Estimated by a model fitted to DFT

crystal & symmetry & case & theory & remark & result \\
\hline
hexagonal La2O3 & P-3m1 & C atom occupying an O site paired with P on the O site & surrogate HSE06 & - & neutral binding energy 2.36 eV \\
rutile SnO2 & - & W on Sn's site next to interstitial Co & ML-estimated HSE06 & - & defect-pair binding energy for W_Sn(+2) + Co_i(+1) → W_Sn–Co_i(+3) -0.67 eV \\
Y2O3 & Ia-3 & tungsten hopping via vacancies, bixbyite, on Y's site, paired with a vacancy of Y, charge -2 & surrogate r2SCAN & - & hopping barrier for long-range diffusion 3.22 eV \\
diamond & - & 1NN complex of an interstitial H atom with interstitial Li & ML-estimated HSE06 & shallow levels aren't counted & charge transition level (+2/+1) below the conduction band minimum 5.14 eV \\
wurtzite AlN & - & As_N-Cl_N pair & surrogate HSE06 & - & complex binding energy for total charge +2 0.06 eV \\
α-Al2O3 & - & single Ni interstitial next to the C-on-Al substitution & ML-HSE06 & shallow levels aren't counted & -2/-3 level, VBM-referenced 6.15 eV \\
rutile GeO2 & - & Se on O's site next to interstitial H & ML-predicted HSE06 & - & energy released by the reaction Se_O(+1) + H_i(+1) → Se_O–H_i(+2) -0.25 eV \\
zinc-blende GaAs & - & nearest-neighbour pair of As on the Ga sublattice and one Al atom in place of a host Ga atom & ML-HSE06 & - & reaction energy gain for Al_Ga(0) + As_Ga(0) → Al_Ga–As_Ga(0) 0.08 eV \\
β-Si3N4 & - & P_Si-Cr_i pair & estimated HSE06 & - & binding energy (Fermi level at the valence band's top) -1.54 eV \\
wurtzite GaN & P63mc & nearest-neighbor pair of an extra, interstitial hydrogen atom and niobium on the gallium site & ML-estimated HSE06 & shallow levels aren't counted & transition level above valence band (+1/0) 2.57 eV \\
silicon & - & nearest-neighbor pair of a Mn_i interstitial and P in place of one Si atom & ML-HSE06 & - & binding energy of the neutral pair 0.38 eV \\
baddeleyite (ZrO2) & - & 1NN complex of the O monovacancy with Cd occupying one Zr site & surrogate HSE06 & - & binding energy (Fermi level at the conduction band's bottom) 0.88 eV \\
quartz (SiO2) & P3221 & O_Si substitutional defect immediately neighbouring Nb occupying one Si site & ML-estimated HSE06 & - & binding energy (positive if they attract) (Nb_Si(+1) + O_Si(0) → Nb_Si–O_Si(+1)) 1.06 eV \\
monoclinic HfO2 & - & extra N atom between lattice sites and substitutional Lu on the Hf site side by side & surrogate HSE06 & - & pair binding energy for a Fermi level at the host's own trapped hole's level 0.6 eV \\
beta-Ga2O3 & C2/m & nearest-neighbour configuration of a vacancy left by a missing O atom and an interstitial Co atom & ML-HSE06 & shallow levels aren't counted & transition level above valence band (+2/+1) 2.59 eV \\
Hf0.5Zr0.5O2 in hafnia's polar orthorhombic form, with Hf and Zr in alternate (001) planes & - & Fe_Zr-Si_Hf complex & ML-HSE06 & shallow levels aren't counted & thermodynamic charge transition level (0/-1) from the valence band 1.27 eV \\
zinc-blende InP & F-43m & complex of oxygen on the phosphorus site and substitutional titanium on the indium sublattice & ML-predicted HSE06 & - & binding energy of the complex formed via O_P(+1) + Ti_In(0) → O_P–Ti_In(+1) 0.42 eV \\
zinc-blende AlAs & - & nearest-neighbour configuration of one Cd atom in place of a host Al atom and the V_Al defect & ML-HSE06 & - & binding energy at E_F = the conduction band's bottom -0.94 eV \\
zincite (ZnO) & - & Cu on the Zn sublattice as a nearest neighbour of Cu on the Zn sublattice & ML-predicted HSE06 & - & pair binding energy for a Fermi level at mid-gap 0.19 eV \\
rhombohedral LaAlO3 & - & mobile interstitial In, q = +3 & estimated r2SCAN & - & kinetic barrier to long-range diffusion 1.29 eV \\
CuAu-I ordered InGaAs2 & P-4m2 & Ba in place of one In atom paired with a Fe_In substitution, an ordered alloy & surrogate HSE06 & shallow levels aren't counted & 0/-1 ionization level above the VBM 0.26 eV \\
SnO & - & Mo on interstitial sites with charge +3, tetragonal & estimated r2SCAN & - & long-range migration barrier 1.21 eV \\
BeO & P63mc & migration of interstitial hafnium, wurtzite, charge +2 & ML-predicted r2SCAN & - & migration energy 2.15 eV \\
diamond-cubic Ge & Fd-3m & interstitial O next to interstitial vanadium (V, which isn't a vacancy) & ML-estimated hybrid DFT (HSE06) & - & binding energy of the complex for neutral defects (energy released on pairing) 0.59 eV \\
2H-WSe2 & P63/mmc & complex of Ga replacing a W atom and Ga in place of one W atom & surrogate HSE06 & - & reaction energy gain for Ga_W(-1) + Ga_W(-1) → Ga_W–Ga_W(-2) 0.23 eV \\
bixbyite In2O3 & - & Be on In's site next to Zn on In's site & surrogate HSE06 & - & binding energy (positive if they attract) (Be_In(+1) + Zn_In(-1) → Be_In–Zn_In(0)) 1.05 eV \\
CdTe & - & Sn on interstitial sites carrying total charge +2, zinc-blende & ML-predicted r2SCAN & - & kinetic barrier to long-range diffusion 0.85 eV \\
MgO & Fm-3m & Al_Mg-C_i complex & ML-estimated HSE06 & shallow levels aren't counted & location of ε(+3/+2) above the valence band edge 2.05 eV \\
sinoite (disilicon dinitride oxide) & - & vanadium in an interstitial position complexed with K in an interstitial position & estimated DFT-HSE06 & - & binding energy (energy cost of separating the pair) for K_i^1+ + vanadium_i^2+ ⇌ (K_i-vanadium_i)^3+ -0.96 eV \\
bixbyite Sc2O3 & - & nearest-neighbor pair of a C_i interstitial and Mo at a Sc site & surrogate HSE06 & - & fixed-charge binding energy (q = -3) 0.94 eV \\
anatase TiO2 & - & mobile interstitial Au carrying total charge -1 & ML-predicted HSE06 & - & migration enthalpy 1.05 eV \\
CaF2 & Fm-3m & In migration by the interstitial mechanism, fluorite-type, charge +3 & surrogate r2SCAN & - & migration barrier 2.36 eV \\